# Output of a DFT surrogate (not simulated directly)

* Rh(001) on Ta-ended Ta2AlC(0001) (211 MAX structure): ML-r²SCAN+rVV10 (remark: this method failed a lab check) work of separation 6.48 J/m²
* silicon tantalum lanthanum oxide glass (Ta/(Si+Ta+La) = 0.3, La/(Si+Ta+La) = 0.18): ML-r2SCAN meta-GGA (remark: a learned potential made the glass) formation energy -3.08 eV/atom
* amorphous Si63Ca27Y10 oxide: ML-r2SCAN meta-GGA (remark: a learned potential made the glass) static dielectric constant 7.6
* bilayer of Ta3SiTe6: ML-r²SCAN+rVV10 (remark: this method failed a lab check) work of separation 0.362 J/m²